Estimates, from a fitted model

Table. ML-estimated energy gap [electron volts].
NaZn2AlO4 4.3
Ce2ClInS4 2.1
FeI2.97V0.03O9 2.1
Ce0.9Nd0.1S1.925 1.8
FeGe3Rb2Se8 (P21) 1.8
Ba0.1Sr0.9F2 10.5
Ru0.9Ir0.1S2 (ruthenium iridium sulfide) (Pa-3) 1.3
Ca2O3 4.8
CuAg2PS4 2.4
RbGaSe2 (rubidium gallium selenide) 2.7
CsMnP0.3As0.7 (P4/nmm) 1.0
Ba3Ho2O16P4 7.0
K0.81Na0.19AsSe2 (Cc) 1.9
Ge0.19Sn0.81Sb4Te7 0.35
Ca2Nb0.92Ta0.08InO6 (P21/c) 3.6
K2Tb(ClO3)5 7.0
PbTe0.6Se0.35O0.015S0.035 0.30
Br6Rb2Si (Fm-3m) 3.5
Eu4GaAgSe6 (europium gallium silver selenide) 1.7
RbCeSiS4 (Pnma) 2.9
GeHgK2Te4 1.1
Be2Cr intermetallic 0.56
Ag1.98Tl0.02In2SiSe6 1.7
O6S2Si 6.8